This document contains no calculations or measurements, only machine-learned estimates of what each named method would give. Some random noise has been added.

Based on ML-estimated r2SCAN, the bulk-to-interface transfer energy (dopant energy at the best interface site minus that in the semiconductor) for the sulfur interstitial at the boundary between germanium(110) and a film of cobalt disilicide (fluorite type) (remark: an idealized interface) is estimated at -1.2 eV.
In the case of the silicon-barium pair (SiHf–BaZr) in ordered Hf0.5Zr0.5O2 (Pc, compositionally ordered alloy), the E_b for neutral pair from neutral constituents (> 0 is attractive) from ML-estimated HSE06 is 1.0 eV.
Next is Ru on Y's site next to interstitial Zr in cubic Y2O3 (Ia-3), where ML-estimated HSE06 puts the binding energy (positive if bound) for neutral defects at 5.3 eV.
System: a defect pair in tungsten diselenide monolayer with substitutional iron on the W site next to an adsorbed chromium atom; functional: ML-estimated HSE06; neutral-pair binding energy (positive when the pair is more stable than its separate neutral parts): 3.4 eV.
ML-estimated HSE06 | a N atom occupying a Si lattice site paired with a Br atom occupying a Ge lattice site in zinc-blende GeSi (F-43m, no. 216, chemically ordered alloy) | pairing energy (neutral defects, energy cost of separating the pair) | 2.94 eV
The ML-estimated HSE06 binding energy (positive if they attract) (between neutral defects) for Bi on C's site next to interstitial B in C (Fd-3m) is 2.7 eV.
Method: ML-estimated HSE06; property: binding energy (positive if they attract) (between neutral defects); structure: As on O's site next to Sc on Zr's site in monoclinic ZrO2 (P21/c); value: 1.2 eV.
Within the ML-estimated HSE06 approximation, the binding energy (positive if they attract) (between neutral defects) for the (Br_C + Co_Si) complex in 3C-SiC takes the value 3.4 eV.
[ML-estimated HSE06] The interstitial detachment energy (cost of moving the added interstitial far from the cluster, all species neutral) for one ruthenium atom in an interstitial position trapped by the GaV complex in diamond-cubic germanium is 3.7 eV.
Estimated interfacial work of separation (both surfaces relaxed, impurity retained by the one that binds it more strongly) for alumina(01-12) (corundum structure) covered first with 7.2e14 sulfur atoms per square centimetre and then with gallium(010) (remark: not checked against measurements) (ML-estimated r2SCAN): 0.48 J m⁻².
Applied to a chlorine interstitial defect adjacent to aluminum on a lattice site in silicon-I, ML-estimated HSE06 gives the binding energy (positive if they attract) (between neutral defects) as about 0.84 eV.
The ML-estimated r2SCAN solute segregation energy (energy with the dopant at its preferred interface site less that with it in the semiconductor) for vanadium at an interstitial site where rhodium meets germanium(100) (remark: an idealized interface) is -3.0 eV.
The value we adopt for the ML-estimated HSE06 E_b (positive if bound) for neutral defects of interstitial B next to interstitial Ti in diamond cubic Si (Fd-3m) is 1.9 eV.
ML-estimated HSE06 puts the binding energy of the complex (neutral pair from neutral constituents, positive means attraction) for the complex formed by Ru in an interstitial position and Cd on a lattice site in elemental silicon at about 1.8 eV.
For the Y_Si-Hf_Si associate in zinc-blende SiGe (ordered alloy phase), the association energy (> 0 is attractive) for neutral pair from neutral constituents at the ML-estimated HSE06 level of theory is about 1.43 eV.
The stepwise interstitial binding energy for one titanium atom in an interstitial position added to a dopant-vacancy complex of composition N3V in diamond cubic Si (Fd-3m) (remark: all defects neutral), according to ML-estimated HSE06, is 1.5 eV.
As for O on N's site next to interstitial Fe in wurtzite AlN (P63mc), the binding energy of the complex for neutral pair from neutral constituents (> 0 is attractive) with ML-estimated HSE06 comes out at 0.5 eV.
For reference, the ML-estimated HSE06 binding energy (positive if they attract) (between neutral defects) for the (Pd<sub>i</sub> + Bi<sub>F</sub>) complex in calcium fluoride (No. 225) is 5.1 eV.
